# Properties predicted by machine learning for possibly hypothetical materials (not first-principles results)

Calculations on amorphous Te36As13Se51 with ML-r²SCAN+D3 (remark: a learned potential made the glass) yield a formation energy of 0.05 eV/atom.

With ML-r²SCAN+D3, we obtain for amorphous Te18Si10Se72 (remark: a learned potential made the glass) a formation energy of -0.07 eV/atom.

With ML-r2SCAN, we obtain for amorphous As88Ta12 oxide (remark: a learned potential made the glass) a formation energy of -1.94 eV/atom.

With ML-r2SCAN, we obtain for silicon tantalum aluminum oxynitride glass (Si$_{0.44}$Ta$_{0.41}$Al$_{0.15}$O$_{1.657}$N$_{0.316}$) (remark: a learned potential made the glass) a formation energy of -2.59 eV/atom.